* Ra₄CuAsS₃ (space group P6₃/mmc, hexagonal): ML-r2SCAN (remark: without LO-TO splitting) highest Γ-point phonon frequency 242 cm⁻¹
* Sr2LaAg2Y2 (space group R-3m): ML-r2SCAN compression modulus 26.3 GPa
* MoCuP₂ (space group P3̄m1, trigonal): ML-r2SCAN+rVV10 formation enthalpy -0.38 eV per atom
* Al₂O₃(011̄2) [R3̄c] covered by TiS₂(0001) [P3̄m1]: ML-r2SCAN+rVV10 (remark: this method failed a lab check) work per unit area to separate the interface into two free surfaces 0.45 J/m^2
* La₄Mn₃O₁₀ (space group Cmce, orthorhombic), single La ↔ Mn site swap, charge: 0: ML-r2SCAN+U total energy change on exchanging the positions of two nearby atoms 3.77 eV
* CoAs2 (space group P21/c), Cd on As's site, in the growth that favours it most: ML-r2SCAN with HSE06 band edges (remark: further charges may be stable) formation energy for EF in the middle of the band gap 1.70 eV
* GdMgMn₂Sn₂TeO₁₂ (space group Pc, monoclinic): ML-r2SCAN+U me* 1.67 mₑ
* Zr₂Ni₉Cu (space group P4/mmm, tetragonal): ML-r2SCAN estimated electronic band gap 0.00 eV